Calculated results with some random noise added

Calculations on the Mn_Ga substitutional defect paired with one B atom in place of a host Ga atom at nearest-neighbour distance in wurtzite GaN with approximate HSE06 yield a 0/-1 charge-state transition energy above the VBM of 1.24 eV.

Calculations on a complex of Y at a Hf site and Y replacing a Hf atom in HfO2 in Pca21 with approximate HSE06 (remark: the host may rearrange around Y_Hf–Y_Hf(+1); the host may rearrange around Y_Hf(+1)) yield a complex binding energy for total charge +1 of 0.26 eV.